Compound & Method & Remark & Total dielectric constant (electronic + ionic) \\
\hline
a-NbBaOx (Nb:Ba = 63:37) & ML-r²SCAN & a learned potential made the glass & 16 \\